Estimated by a model fitted to DFT

surrogate r²SCAN+rVV10 predicts that the CuAlO2(10-10) [P6_3/mmc]/BaSnO3(100) [Pm-3m] interface has a work of separation of 1.28 J/m².
surrogate r²SCAN+rVV10 gives the V2AlC(0001) [P6_3/mmc]/BaMg2P2(0001) [P-3m1] interface (remark: this method failed a lab check: work of separation) a work of separation of 2.43 J/m².
surrogate r²SCAN+rVV10 predicts that the Hf2S(0001) [P6_3/mmc]/YSi2(001) [I4_1/amd] interface has a work of separation of 3.79 J/m².
surrogate r²SCAN+rVV10 gives the LuS(100) [Fm-3m]/LiCl(100) [Fm-3m] interface (remark: this method failed a lab check: work of separation) a work of separation of 0.82 J/m².
surrogate r²SCAN+rVV10 predicts that the Ru4Si3(001) [Pnma]/TaN(10-10) [P-62m] interface has a work of separation of 3.91 J/m².
surrogate r²SCAN+rVV10 gives R-3m LiPb(10-11) on Pnma TiSi(210) a work of separation of 1.29 J/m².
surrogate r²SCAN+rVV10 predicts that Pm-3n Nb3Au(110) on Fm-3m CdF2(110) (remark: this method failed a lab check: work of separation) has a work of separation of 2.4 J/m².
surrogate r²SCAN+rVV10 gives the ZrRh3(100) [Pm-3m]/CuAlS2(110) [I-42d] interface (remark: this method failed a lab check: work of separation) a work of separation of 2.13 J/m².
surrogate r²SCAN+rVV10 predicts that the PbS(111) [Fm-3m]/Ca2PI(0001) [R-3m] interface has a work of separation of 0.35 J/m².
surrogate r²SCAN+rVV10 predicts that Immm V3B4(001) on Fm-3m Co2MnAl(100) has a work of separation of 5.2 J/m².
surrogate r²SCAN+rVV10 predicts that Fm-3m ThO2(111) on P-3m1 MgO2H2(0001) has a work of separation of 0.58 J/m².
surrogate r²SCAN+rVV10 gives P63/mmc Ru(10-10) on Pm-3m BaNbO3(100) a work of separation of 3.04 J/m².
surrogate r²SCAN+rVV10 gives the V(110) [Im-3m]/Mo2N(001) [I4_1/amd] interface a work of separation of 4.97 J/m².
surrogate r²SCAN+rVV10 gives the CuScO2(11-22) [P6_3/mmc]/Na2O(110) [Fm-3m] interface a work of separation of 1.59 J/m².
surrogate r²SCAN+rVV10 gives the IrGe4(10-10) [P3_121]/AgCu2PS4(010) [Pmn2_1] interface (remark: this method failed a lab check: work of separation) a work of separation of 1.01 J/m².
surrogate r²SCAN+rVV10 predicts that the ZrPtGe(100) [Pnma]/Ni3B(011) [Pnma] interface has a work of separation of 4.3 J/m².
surrogate r²SCAN+rVV10 predicts that the NaMgF3(101) [Pnma]/ZnGeN2(010) [Pna2_1] interface has a work of separation of 1.42 J/m².
surrogate r²SCAN+rVV10 predicts that Pm-3n V3Sn(110) on Pm-3m BaSnO3(100) (remark: this method failed a lab check: work of separation) has a work of separation of 3.98 J/m².
surrogate r²SCAN+rVV10 predicts that the TmAu(110) [Pm-3m]/MgCN2(01-12) [R-3m] interface (remark: this method failed a lab check: work of separation) has a work of separation of 1.04 J/m².
surrogate r²SCAN+rVV10 gives the VNi3(101) [I4/mmm]/PrCd(100) [Pm-3m] interface a work of separation of 3.75 J/m².
surrogate r²SCAN+rVV10 gives Sr(111) on LaGaO3(100) (orthorhombic perovskite structure) (remark: this method failed a lab check: a work of adhesion's change between two substrates) a work of separation of 1.87 J/m².
surrogate r²SCAN+rVV10 predicts that Sn(100) on V2C(111) (ζ-Fe2N structure) (remark: this method has passed no lab check, and failed one on pairs that react) has a work of separation of 2.48 J/m².
surrogate r²SCAN+rVV10 predicts that the Nb(110) [Im-3m]/CaBr2(110) [Pnnm] interface (remark: this method failed a lab check: work of separation) has a work of separation of 0.56 J/m².
surrogate r²SCAN+rVV10 predicts that I4/mcm RbN3(001) on P-4m2 HgCdTe2(001) [zincblende (100)] has a work of separation of 0.32 J/m².
surrogate r²SCAN+rVV10 gives the Pt2B(0001) [P6_3/mmc]/ZrSi2(001) [Cmcm] interface a work of separation of 3.74 J/m².
surrogate r²SCAN+rVV10 predicts that the HfSiS(001) [P4/nmm]/ZrO2(100) [Pca2_1] interface (remark: this method failed a lab check: work of separation) has a work of separation of 1.97 J/m².
surrogate r²SCAN+rVV10 predicts that the Li(100) [Im-3m]/ZnS(100) [F-43m] interface (remark: this method failed a lab check: work of separation) has a work of separation of 1.66 J/m².
surrogate r²SCAN+rVV10 predicts that the PaOBr3(10-1) [C2/m]/La2O2S(01-11) [P-3m1] interface has a work of separation of 0.38 J/m².
surrogate r²SCAN+rVV10 gives Pnnm CaCl2(010) on Fm-3m Cs2TeCl6(110) a work of separation of 0.21 J/m².
surrogate r²SCAN+rVV10 gives Pm-3m NbRh3(100) on I-42d CdGeAs2(101) (remark: this method failed a lab check: work of separation) a work of separation of 2.86 J/m².
surrogate r²SCAN+rVV10 gives P-6m2 NbN(10-11) on P42/mnm SnO2(100) (remark: this method failed a lab check: work of separation) a work of separation of 3.81 J/m².
surrogate r²SCAN+rVV10 gives the HfC(100) [Fm-3m]/Bi12GeO20(100) [I23] interface (remark: this method failed a lab check: work of separation) a work of separation of 1.69 J/m².